Compound; Symmetry; System; Theory; Remark; Result
P21/c Ag2SiS3(001)/Fd-3m YNi2(100) interface; -; -; ML-r2SCAN+rVV10; this method failed a lab check; interfacial work of separation 2.53 J/m²
Cu5Au4Ga; P-1; -; ML-r²SCAN; -; ħω_p 7.16 eV
BaWO4(001) with an Ir(001) overlayer; -; -; ML-r2SCAN+rVV10 with HSE06 band edges; -; Schottky barrier Φn 2.52 eV
NiAs2 in contact with Ge(110); -; -; ML-r2SCAN with HSE06 band edges; this method failed a lab check; Schottky barrier Φn 0.59 eV
Tl2C2O4 (thallium oxalate); #55; (010) face, from the bulk band edges; ML-r²SCAN; -; ionization potential (IP) 5.61 eV
GaAs0.0625Sb0.9375/InP on In0.25Ga0.75As(001); -; -; ML-HSE06 + SOC; this method failed a lab check; CBO (InP − GaAs0.0625Sb0.9375) -0.44 eV
ScRu3Sn2; P-3m1; -; ML-r²SCAN; -; formation energy from the elements -0.45 eV/atom
(101)-oriented MnPd4Al5 surface; #123; -; ML-r²SCAN; -; surface energy 1.61 J/m²
MnNiSnBi2; #149; -; ML-r²SCAN; -; estimated bandgap 0.00 eV
Si0.65625Ge0.21875Sn0.125/Ge interface, coherently strained to (110)-oriented InP; -; -; ML-HSE06 + SOC; this method failed a lab check; VBO (Si0.65625Ge0.21875Sn0.125 − Ge) -0.30 eV
A15 tungsten; -; dilute Ag dopant; ML-r²SCAN; -; solution energy E_sol (elemental solute reference) 2.36 eV
P63mc Ru7B3(10-10) on Pm-3m BaSnO3(100); -; -; ML-r2SCAN+rVV10 with HSE06 band edges; this method failed a lab check; Schottky barrier Φn -0.16 eV
MgSnSi4O10; #130; -; ML-HSE; -; electronic part of the relative permittivity (εel) 2.80
Pa-3 SrN2O6(100)/Cmc21 Bi2SiO5(100) interface; -; -; ML-r2SCAN+rVV10; this method failed a lab check; interfacial work of separation 0.71 J/m²
In0.3125Al0.6875As/Al0.25Ga0.75Sb interface, coherently strained to (110)-oriented InP; -; -; ML-HSE06 + SOC; this method failed a lab check; CBO (Al0.25Ga0.75Sb − In0.3125Al0.6875As) 0.08 eV
NaSn2DySe4; #74; -; ML-r²SCAN; -; bulk modulus K 48.9 GPa
Co2Si in contact with 3C-SiC(110); -; -; ML-r²SCAN; -; specific interfacial energy 2.40 J/m²
(30-32)-oriented ZrCoSi surface; #189; -; ML-r²SCAN; -; vacuum work function 3.96 eV
Ag(110)/1L arsenene junction; -; -; ML-r2SCAN+rVV10; -; unrelaxed work of separation W_sep 0.84 J/m²
Sc2V2C3; C2/m; (010) surface; an ML model of the study of adsorption in HSE06 (starting from r2SCAN's structures); -; OH adsorption energy (HSE06) -2.36 eV
ScReRu; #63; -; ML-r²SCAN; -; modulus of rigidity (G) 86 GPa
TiN(110)/1L WS2 junction; -; -; ML-r2SCAN+rVV10 with HSE06 band edges; this method failed a lab check; Schottky barrier Φn 0.32 eV
(11-20)-oriented ScCrC2 surface; #194; -; ML-r²SCAN; -; surface energy 2.15 J/m²
LaNb in contact with a-SiO2; -; -; ML-r²SCAN; a learned potential made the glass; unrelaxed work of separation 2.32 J/m²
Ca3(SO4)3·2H2O; #5; -; ML-r²SCAN; -; r2SCAN electronic dielectric constant 2.51
(010)-oriented thortveitite-type manganese(II) pyroarsenate surface; -; -; ML-r²SCAN; -; ionization potential (IP) 5.79 eV
PbLa3I3; #214; -; ML-r2SCAN+rVV10; -; estimated bandgap 0.00 eV
Pnma TiB(001)/I-42d ZnSnAs2(110) interface; -; -; ML-r2SCAN+rVV10; this method failed a lab check; interfacial work of separation 2.48 J/m²
Ba2Ti3O8; #15; -; ML-r2SCAN+U; -; direction-averaged coefficient of linear thermal expansion (CLTE) at 300 K 9.9 10⁻⁶/K
BaZnSn2F8; #2; -; ML-r2SCAN+rVV10; -; hole effective mass mp* 2.40 m0
Bi2Sn2Te5; #164; -; ML-r2SCANh; -; electronic part of the relative permittivity (εel) 29.0
crystalline MoAlN2 in contact with a-ZrO2; -; -; ML-r²SCAN; a learned potential made the glass; unrelaxed work of separation 2.81 J/m²